A fitted model's guesses (not calculations)

With ML-r²SCAN, we obtain for CoAg₄Ir₅ (No. 123) a plasma energy ħω_p of 5.73 eV.

Calculations on a SrBeF₄(118) slab (No. 141) (from the bulk band edges) with ML-r²SCAN yield a VBM depth below vacuum of 9.33 eV.

With an ML model of the study of adsorption in HSE06+D4 (starting from r²SCAN+rVV10's structures), we obtain for a SrCdS₂(112) slab (No. 115) an energy of adsorption of oxygen from D4-corrected HSE06 of 1.80 eV.

Calculations on Sc2TiO5 (Pmmn) (at 300 K) with ML-r²SCAN+rVV10 yield an isotopically pure lattice thermal conductivity of 10.0 W/m·K.

With ML-r²SCAN, we obtain for Na₂Y₆Th₆Mg₈As₁₅ (No. 4) a bulk modulus of 70 GPa.

Calculations on Nd2UTe5 (Pnma) with ML-r²SCAN+rVV10 yield a heat of formation of -1.51 eV per atom.

With ML-PBEsol+U, we obtain for Na2Ti2VGe4F22 (C2/c) an ε∞ of 2.67.

With ML-r²SCAN, we obtain for the V_Zr× defect in InZr₃N₄ (No. 221) (μ_Zr at the Zr-rich limit) a formation energy of 2.07 eV.